Estimated by a model fitted to DFT

tetragonal SrTiO3, complex of Fe replacing a Ti atom and a Mo atom occupying a Sr site / ML-HSE06 (remark: shallow levels aren't counted) / E(0/-1) − E_VBM: 3.03 eV
cubic BN, Be_B-Sr_B complex / estimated HSE06 / binding energy (positive if they attract) (Be_B(-1) + Sr_B(+1) → Be_B–Sr_B(0)): 1.15 eV
alpha-SnO (P4/nmm), Mo in place of one Sn atom next to a vacant O site / ML-HSE06 / binding energy (positive if they attract) (Mo_Sn(0) + v_O(0) → Mo_Sn–v_O(0)): 0.28 eV
NiSi2 (Fm-3m), I(Ni) diffusing via V(Ni), fluorite-type / ML-predicted r2SCAN / rate-limiting migration barrier: 3.11 eV
wurtzite ZnO (P63mc), first-neighbour pair formed by an extra C atom between lattice sites and a single C atom replacing Zn / ML-predicted HSE06 / neutral binding energy: 3.14 eV
monoclinic HfO2, As on O's site next to Ca on Hf's site / ML-estimated HSE06 / pair binding energy at total charge -3: -0.41 eV
Si, Cd on the Si site paired with a Si vacancy [0], diamond-cubic / estimated r2SCAN / migration barrier: 1.76 eV
rock-salt MgO, B on Mg's site next to Fe on Mg's site / ML-estimated HSE06 (remark: shallow levels aren't counted) / transition level below conduction band (+2/+1): 3.59 eV
hexagonal La2O3, nearest-neighbor pair of tungsten substituting for lanthanum and fluorine substituting for oxygen / ML-HSE06 / binding energy associated with F_O(+1) + W_La(+2) → F_O–W_La(+3): 0.02 eV
wurtzite GaN (P63mc), complex of calcium in place of one gallium atom and phosphorus at a gallium site / ML-predicted HSE06 / binding energy (positive if they attract) (Fermi level at the conduction band's bottom): 0.94 eV
Ga2O3 (C2/m), Ni_Ga with a neighbouring V_Ga in the +4 charge state, β-phase / ML-predicted r2SCAN / migration enthalpy: 2.86 eV
3C-SiC (F-43m), nearest-neighbor pair of Ti on the C site and substitutional Ta on the Si sublattice / ML-HSE06 / neutral complex dissociation energy: 0.46 eV
cubic InP (F-43m), nearest-neighbour configuration of substitutional Zn on the In site and the Mn-on-In substitution / ML-HSE06 / E_B (neutral): 0.55 eV
wurtzite AlN, nearest-neighbor pair of Sc replacing an Al atom and a C_Al substitution / ML-predicted HSE06 (remark: shallow levels aren't counted) / CBM-referenced depth of ε(+1/0): 1.79 eV
Hf0.5Zr0.5O2 in hafnia's polar orthorhombic form, with Hf and Zr in alternate (001) planes, Ge_Zr-Ti_Zr pair / surrogate HSE06 / equilibrium binding energy at the host's own trapped hole's level: 0.04 eV
InGaZnO4 (P2/m), substitutional Cd on the Ga site with B occupying one Zn site as its nearest neighbour, an ordered alloy / surrogate HSE06 / complex binding energy, B_Zn(+1) + Cd_Ga(0) → B_Zn–Cd_Ga(+1): 0.48 eV
GaP, Sb_i with charge +1, zinc-blende / estimated r2SCAN / activation energy for migration: 0.92 eV
diamond (C), nearest-neighbor pair of a Si_C substitution and a N_C substitution / surrogate HSE06 / binding energy (positive if they attract) (N_C(+1) + Si_C(0) → N_C–Si_C(+1)): 1.14 eV
α-quartz SiO2, complex of arsenic in place of one silicon atom and boron at a silicon site / surrogate HSE06 (remark: shallow levels aren't counted) / +1/0 thermodynamic level (from VBM): 0.73 eV
Al2O3 (C2/m), interstitially diffusing As [+5], θ-phase / estimated r2SCAN / migration enthalpy: 2.42 eV
zinc-blende GaAs, B_Ga-Ni_Ga pair / ML-predicted HSE06 / pair binding energy (B_Ga(0) + Ni_Ga(-1) → B_Ga–Ni_Ga(-1)): -0.02 eV
Ru (P63/mmc), vacancy-mediated I diffusion, hcp, on Ru's site, paired with a vacancy of Ru / ML-predicted r2SCAN / migration energy: 2.36 eV
cubic Sc2O3 (Ia-3), 1NN complex of W at a site normally held by Sc with an interstitial Li atom / ML-estimated HSE06 (remark: shallow levels aren't counted) / transition level above valence band (+3/+2): 2.82 eV
BAs (F-43m), migration of interstitial Cu, zinc-blende, charge -1 / ML-predicted HSE06 / rate-limiting migration barrier: 1.13 eV
HfSiO4 (I41/amd), silicon replacing a hafnium atom beside substitutional beryllium on the hafnium sublattice / ML-HSE06 / binding energy when E_F lies at the valence band's top: 0.38 eV
ZnS, mobile interstitial Mo, q = +2, zinc-blende / ML-HSE06 / energy barrier for diffusion (excluding formation): 1.07 eV
germanium, Al at a site normally held by Ge directly beside Zn occupying one Ge site / ML-predicted HSE06 (remark: shallow levels aren't counted) / ε(-2/-3) referenced to the valence band edge: 0.52 eV
2H-molybdenum disulphide (P6₃/mmc, hexagonal), Te on the S site neighboring vanadium in an interstitial position / surrogate HSE (remark: shallow levels aren't counted) / double donor level (2+/+) above Ev: 0.8 eV
rutile TiO2, Ag substituting for Ti next to a F_i interstitial / ML-predicted HSE06 / fixed-charge binding energy (q = -4): 0.11 eV
fluorite CaF2, 0 state of Cr interstitial / surrogate HSE06 / migration energy: 1.04 eV
bixbyite In2O3, complex of Ga at a site normally held by In and Cd at a site normally held by In at nearest-neighbour separation / ML-HSE06 (remark: shallow levels aren't counted) / E(+1/0) − E_VBM: 0.45 eV
GeO2 (P3121), Mn migration by the interstitial mechanism, α-quartz, charge 0 / surrogate r2SCAN / migration barrier: 0.38 eV